These calculated values have been blurred a little, so none is exact.

This section concerns As_Si at the a-Co0.50Si0.50/Si contact (plane 2, site 1, 4 Si neighbours, sample 2), whose shift of the electron barrier in approximate HSE06 with spin–orbit coupling is about -0.4 eV.
Note on Al_Si at the a-Ni0.50Si0.50/Si contact (plane 2, site 3, 4 Si neighbours, sample 4): segregation energy from the bulk with approximate r²SCAN (Ansatz, on VASP's structure) is -0.41 eV.
What does approximate HSE06 give for the segregation energy (from the interior of Si) of B in place of Ge or Si at the interface of Si0.75Ge0.25 on Si(001) (1.69×10¹⁴ per cm²) (remark: the alloy is an ordered stand-in)? about 0.0 eV.
Question: For the H-Sr pair (H_i–Sr_La) in rhombohedral lanthanum aluminium oxide (R-3c), what is the transition level above valence band (0/-2) in approximate HSE06? Answer: about 4.8 eV.
As for the O-La pair (O_i–La_Al) in alpha-aluminum(III) oxide, the metastable transition level below conduction band (0/-1) with approximate HSE06 comes out at 2.97 eV.
What does approximate r²SCAN (VASP, on a learned potential's structure, grain ang: 15, mesh ang: 32, relaxed ang: 10) give for the segregation energy per defect of the molybdenum Σ11(113) boundary hosting carbon in interstitial void no. 2? about -1.79 eV.
The approximate r²SCAN+rVV10 with HSE06 band edges value of the electron barrier from the lower sheet into the upper for the antimonene/PtTe2 vdW heterojunction is about 0.4 eV.
The approximate r²SCAN data give the migration barrier (in all three dimensions) for Br migration by the interstitial mechanism in ZnSe (F-43m, zinc-blende, charge -1) as 0.5 eV.
For the binding energy (positive if they attract) (Al_Si(-1) + H_i(-1) → Al_Si–H_i(-2)) of the H-Al pair (H_i–Al_Si) in HfSiO4 (hafnium(IV) silicate) (I41/amd), approximate r²SCAN yields about -0.3 eV.
The approximate r²SCAN+rVV10 value of the work of separation for Pt(111) on BaO(110) (remark: this method failed a lab check: a work of adhesion's change between two substrates) is about 1.49 J/m².
Within approximate r²SCAN, the upper bound on the migration barrier (within the (2 0 -1) plane) for Cl hopping between interstitial positions in θ-aluminum(III) oxide (q = +1) comes to 2.38 eV.
With the approximate HSE06 (VASP, unrelaxed) functional, the shift of the electron barrier for the indium dopant replacing silicon at site 2 of plane 1, next to 1 Ti, 2 Ge and 2 Si atoms, at the interface between Si0.5Ge0.5 and amorphous Ti0.33(Si,Ge)0.67 (sample 2) works out to 0.2 eV.
